Machine-learning estimates, not calculations

At the surrogate r²SCAN+rVV10 level, I41md TaP(001) on P4/mmm TiAl(101) shows a work per unit area to separate the interface into two free surfaces of 4.24 J m-2.
According to surrogate r²SCAN+rVV10, Pm-3m Ba3SnO(110) on Fm-3m Co(100) has a work per unit area to separate the interface into two free surfaces of 1.04 J m-2.